Rough figures, taken from calculations and perturbed at random.

Our approximate r²SCAN estimate of the migration barrier (along [0 1 0]) for diffusion of Zr-site Ga via Zr vacancies in monoclinic zirconia (q = -5) (remark: The guest and the vacancy have formal charges of one sign, so they may repel, and be kept together only by the definition) is about 3.23 eV.
Entry for N on O's site next to a vacancy of O in HfO2 (Pca21) (remark: a level of N_O–v_O may be missing): approximate PBE0 metastable transition level above valence band (-1/-2) = about 5.76 eV.
For the Mg–La complex (MgAl–LaAl) in alpha-alumina, the lowest energy found relative to the nearest pair (charge -1, 3.85 Å apart) at the approximate r²SCAN level of theory is about 0.0 eV.
The approximate r²SCAN data give the lowest energy found relative to the nearest pair (charge -1, 4.65 Å apart) for a vacancy of O next to a vacancy of Sc in cubic Sc2O3 (Ia-3) as about 1.5 eV.
Based on approximate HSE06, the metastable transition level below conduction band (-1/-2) for Sn on Hf's site next to W on Hf's site in monoclinic HfO2 (P21/c) is estimated at 1.47 eV.
Based on approximate HSE06, the binding energy (positive if they attract) (between neutral defects) for the Ta–Ca complex (TaZr–CaZr) in monoclinic zirconia (P21/c) (remark: the host may rearrange around Ca_Zr(0)) is estimated at about 2.70 eV.
